ML estimates for possibly hypothetical materials:

1. monolayer SnSe2 on PdBi2: ML-r2SCAN+rVV10 unrelaxed work of separation W_sep 0.54 J/m²
2. Ni(111)/1L-h-BN contact: ML-r2SCAN+rVV10 unrelaxed work of separation W_sep 0.79 J/m²
3. TiN(110)/1L-WSSe (S side down) contact: ML-r2SCAN+rVV10 unrelaxed work of separation W_sep 1.18 J/m²
4. AuAl2(111)/1L-h-BN contact: ML-r2SCAN+rVV10 unrelaxed work of separation W_sep 0.30 J/m²
5. VSe2/1L-α-In2Se3 (tetrahedral In down) contact: ML-r2SCAN+rVV10 unrelaxed work of separation W_sep 0.24 J/m²
6. RuO2(110)/1L-α-In2Se3 (tetrahedral In down) contact: ML-r2SCAN+rVV10 unrelaxed work of separation W_sep 0.40 J/m²
7. Al(110)/1L-SnO contact: ML-r2SCAN+rVV10 unrelaxed work of separation W_sep 0.63 J/m²
8. NbS2/1L-WSe2 contact: ML-r2SCAN+rVV10 unrelaxed work of separation W_sep 0.36 J/m²
9. In(101)/1L-MoSe2 contact: ML-r2SCAN+rVV10 unrelaxed work of separation W_sep 0.44 J/m²
10. TiN(100)/1L-HfSe2 contact: ML-r2SCAN+rVV10 unrelaxed work of separation W_sep 0.90 J/m²
11. IrO2(110)/1L-MoSi2N4 contact: ML-r2SCAN+rVV10 unrelaxed work of separation W_sep 0.51 J/m²
12. As(0001)/1L-WSi2N4 contact: ML-r2SCAN+rVV10 unrelaxed work of separation W_sep 0.27 J/m²
13. Sb(0001)/1L-h-BN contact: ML-r2SCAN+rVV10 unrelaxed work of separation W_sep 0.23 J/m²
14. V(110)/1L-PtS2 contact: ML-r2SCAN+rVV10 unrelaxed work of separation W_sep 5.02 J/m²
15. Zn(10-10)/1L-InSe contact: ML-r2SCAN+rVV10 unrelaxed work of separation W_sep 0.33 J/m²
16. Cr(110)/1L-SnS contact: ML-r2SCAN+rVV10 unrelaxed work of separation W_sep 4.24 J/m²
17. NiSi2(110)/1L-PdSe2 contact: ML-r2SCAN+rVV10 unrelaxed work of separation W_sep 1.46 J/m²
18. HfSiS/1L-GaSe contact: ML-r2SCAN+rVV10 unrelaxed work of separation W_sep 0.27 J/m²
19. monolayer GaS on Cu(110): ML-r2SCAN+rVV10 unrelaxed work of separation W_sep 0.75 J/m²
20. Os(0001)/1L-BiOBr contact: ML-r2SCAN+rVV10 unrelaxed work of separation W_sep 0.50 J/m²
21. monolayer PbI2 on Nb(110): ML-r2SCAN+rVV10 unrelaxed work of separation W_sep 2.29 J/m²
22. Nb(100)/1L-antimonene contact: ML-r2SCAN+rVV10 unrelaxed work of separation W_sep 4.77 J/m²
23. IrO2(110)/1L-Sb2Te3 contact: ML-r2SCAN+rVV10 unrelaxed work of separation W_sep 1.44 J/m²
24. Td-WTe2/1L-BiOBr contact: ML-r2SCAN+rVV10 unrelaxed work of separation W_sep 0.21 J/m²